{"compound": "silver metagermanate(1 0 1̄) surface", "space_group": "C2/m", "method": "ML-r²SCAN", "E_vac − E_VBM [eV]": 5.65}
{"compound": "CaO₆PdRaTi(1 1 0) surface", "space_group": "F4̄3m", "method": "ML-r2SCAN+rVV10", "E_vac − E_VBM [eV]": 6.00}
{"compound": "BIn₂O₁₂P₃(213̄0) surface", "space_group": "P6₃/m", "method": "ML-r²SCAN", "E_vac − E_VBM [eV]": 7.51}
{"compound": "Se₃Tl₂Zr(0 0 1) surface", "space_group": "P2₁/m", "method": "ML-r²SCAN", "E_vac − E_VBM [eV]": 4.30}
{"compound": "O₄PbTi(1 1 0) surface", "space_group": "P4̄2₁m", "method": "ML-r²SCAN", "E_vac − E_VBM [eV]": 7.63}
{"compound": "Ca2Nb2O7", "space_group": "Cmc21", "system": "(130) surface", "method": "ML-PBEsol", "E_vac − E_VBM [eV]": 5.85}
{"compound": "ordered SrGe₀.₅Si₀.₅N₂(1 1 4) surface", "space_group": "P4̄m2", "method": "ML-r²SCAN", "E_vac − E_VBM [eV]": 3.49}
{"compound": "C₂Ge₃N₆(011̄2) surface", "space_group": "R3̄c", "method": "ML-r²SCAN", "E_vac − E_VBM [eV]": 5.98}
{"compound": "Bi4SiSe7", "space_group": "P-3m1", "system": "(0001) surface", "method": "ML-r²SCAN", "E_vac − E_VBM [eV]": 5.82}
{"compound": "C14H10N4", "space_group": "P21/c", "system": "(010) surface", "method": "ML-r2SCAN+rVV10", "E_vac − E_VBM [eV]": 5.50}
{"compound": "EuGd2Te4", "space_group": "Pnma", "system": "(210) surface", "method": "ML-r²SCAN", "E_vac − E_VBM [eV]": 4.14}
{"compound": "GaO₆Sb₃(0 0 1) surface", "space_group": "P2₁", "method": "ML-r2SCAN+rVV10", "E_vac − E_VBM [eV]": 5.73}
{"compound": "CdO₅Ti₂(0 1 0) surface", "space_group": "Cmmm", "method": "ML-r²SCAN", "E_vac − E_VBM [eV]": 6.95}
{"compound": "Y4Fe2O9", "space_group": "C2/m", "system": "(20-1) surface", "method": "ML-r²SCAN", "E_vac − E_VBM [eV]": 5.33}
{"compound": "CuLaPbS₃(1 2 0) surface", "space_group": "Pnma", "method": "ML-r2SCAN+rVV10", "E_vac − E_VBM [eV]": 4.59}
{"compound": "PrSm3O6", "space_group": "C2/c", "system": "(10-1) surface", "method": "ML-r2SCAN+rVV10", "remark": "4f levels left out", "E_vac − E_VBM [eV]": 5.28}